Surrogate-model predictions

{"compound": "monoclinic HfO2", "space_group": "P21/c", "system": "Ta occupying one Hf site and the As_O substitutional defect on neighbouring sites", "method": "ML-predicted HSE06", "binding energy associated with As_O(-1) + Ta_Hf(+1) → As_O–Ta_Hf(0) [eV]": 0.75}
{"compound": "4H-SiC", "system": "F on Si's site next to Si on C's site", "method": "ML-HSE06", "remark": "shallow levels aren't counted", "-1/-2 level, VBM-referenced [eV]": 3.03}
{"compound": "β-Si3N4", "system": "Fe interstitial next to substitutional Sn on the Si site", "method": "ML-HSE06", "remark": "shallow levels aren't counted", "(+2/+1) level measured from the valence band maximum [eV]": 0.6}
{"compound": "alpha-quartz SiO2", "space_group": "P3221", "system": "B on the Si sublattice with the Ca-on-Si substitution as its nearest neighbour", "method": "surrogate HSE06", "remark": "shallow levels aren't counted", "0/-1 charge-state transition energy above the VBM [eV]": 2.61}
{"compound": "diamond cubic Si", "space_group": "Fd-3m", "system": "Si interstitial directly beside Na at an interstitial site", "method": "ML-estimated HSE06", "neutral binding energy [eV]": 1.06}
{"compound": "zinc-blende GaAs", "system": "As on Ga's site next to Be on Ga's site", "method": "ML-estimated HSE06", "remark": "shallow levels aren't counted", "ε(+1/0) referenced to the valence band edge [eV]": 0.71}
{"compound": "wurtzite AlN", "system": "single H interstitial directly beside P at a site normally held by N", "method": "estimated HSE06", "charge-conserving binding energy for P_N(+2) + H_i(+1) → P_N–H_i(+3) [eV]": -0.61}
{"compound": "monoclinic ZrO2", "system": "Zr vacancy next to the Sc_Zr substitutional defect", "method": "ML-predicted HSE06", "binding energy when E_F lies at mid-gap [eV]": -0.57}
{"compound": "germanium", "system": "F on Ge's site next to interstitial H", "method": "ML-estimated HSE06", "binding energy with pair and constituents neutral [eV]": 2.59}
{"compound": "tetragonal SrTiO3", "system": "nearest-neighbor pair of Zr at a Ti site and Al on the Ti site", "method": "ML-predicted HSE06", "pair binding energy at total charge -1 [eV]": -0.12}
{"compound": "Hf0.5Zr0.5O2 in hafnia's polar orthorhombic form, with Hf and Zr in alternate (001) planes", "system": "complex of Al on the Zr sublattice and the O vacancy at nearest-neighbour separation", "method": "ML-predicted HSE06", "binding energy of the complex formed via Al_Zr(-1) + v_O(-2) → Al_Zr–v_O(-3) [eV]": -0.25}
{"compound": "WSe2", "system": "B_i with charge +1, bulk 2H", "method": "ML-r2SCAN", "migration enthalpy [eV]": 1.06}